Wherever a method is named below, the value is a machine-learned estimate of what it would give, not a calculation or measurement. Some random noise has been added.

Note on interstitial oxygen at the junction of tantalum trialuminide (relaxed from COD 4312726) and germanium(110) (remark: an idealized interface): segregation energy (negative when the best interface site is more stable than a site inside the semiconductor) with surrogate r2SCAN meta-GGA is about -3.3 eV.
Surrogate HSE06 hybrid DFT predicts the association energy for neutral defects (energy cost of separating the pair) for the Co–Bi complex (CoB–BiB) in cubic BAs (F-43m, No. 216) to be 0.9 eV.
Turning to a Mn_i-N_Ge pair in zinc-blende Si0.5Ge0.5 (F-43m, an ordered alloy), the surrogate HSE06 hybrid DFT binding energy Eb (neutral defects, energy released on pairing) amounts to about 1.85 eV.
In the surrogate r2SCAN+rVV10 description of titanium aluminide (101) on tantalum hemicarbide (01-12) (anti-CdI2 structure) with nitrogen at a coverage of 0.62 ML where the two meet (remark: this method has passed no lab check, and failed one on pairs that react), the relaxed work of separation is about 3.17 J/m^2.
